Values estimated by a neural network for known or invented materials.

Q: What does ML-r²SCAN give for tetragonal KAu4In2 (space group I4/mcm)?
A: The density of states at the Fermi energy including spin-orbit interaction is 0.308 per eV per atom.

Task: estimate the ML-r²SCAN result for orthorhombic YGe2Sn4 (space group Pnma).
Answer: density of states at the Fermi energy including spin-orbit interaction 0.317 per eV per atom

Task: estimate the ML-r2SCAN+rVV10 result for orthorhombic Sn3Bi2 (space group Immm).
Answer: density of states at the Fermi energy including spin-orbit interaction 0.480 per eV per atom

Task: estimate the ML-r²SCAN result for Ba4Ru3Sn (space group Pmm2).
Answer: density of states at the Fermi energy including spin-orbit interaction 0.589 per eV per atom

Task: estimate the ML-r²SCAN result for monoclinic Hf2TaNb8 (space group C2/m).
Answer: density of states at the Fermi energy including spin-orbit interaction 1.42 per eV per atom

Task: estimate the ML-r²SCAN result for orthorhombic ScHf5Co6 (space group Immm).
Answer: density of states at the Fermi energy including spin-orbit interaction 0.368 per eV per atom

Q: What does ML-r²SCAN give for Zr4Ir7Ge6 (space group Im-3m)?
A: The density of states at the Fermi energy including spin-orbit interaction is 0.256 per eV per atom.

Q: What does ML-r²SCAN give for trigonal TlPtIrO6 (space group P-31c)?
A: The density of states at the Fermi energy including spin-orbit interaction is 0.250 per eV per atom.

Q: What does ML-r²SCAN give for orthorhombic LaThRu2 (space group Pmmn)?
A: The density of states at the Fermi energy including spin-orbit interaction is 0.536 per eV per atom.

Q: What does ML-r²SCAN give for tetragonal BaPd2AuCu (space group P4/nmm)?
A: The density of states at the Fermi energy including spin-orbit interaction is 0.238 per eV per atom.

Q: What does ML-r²SCAN give for orthorhombic NbAg2 (space group Pnma)?
A: The density of states at the Fermi energy including spin-orbit interaction is 0.468 per eV per atom.

Q: What does ML-r²SCAN give for Ni2Pt6Ge (space group C2/m)?
A: The density of states at the Fermi energy including spin-orbit interaction is 0.74 per eV per atom.

Task: estimate the ML-r²SCAN result for tetragonal Co5Ir (space group P4/mmm).
Answer: density of states at the Fermi energy including spin-orbit interaction 0.81 per eV per atom

Task: estimate the ML-r²SCAN result for Al4Zn3FePd3Pt5 (space group R3m).
Answer: density of states at the Fermi energy including spin-orbit interaction 0.356 per eV per atom

Q: What does ML-r²SCAN give for hexagonal Be3Au13 (space group P6/mmm)?
A: The density of states at the Fermi energy including spin-orbit interaction is 0.275 per eV per atom.

Task: estimate the ML-r²SCAN result for TaRhMo6 (space group P4/mmm).
Answer: density of states at the Fermi energy including spin-orbit interaction 0.67 per eV per atom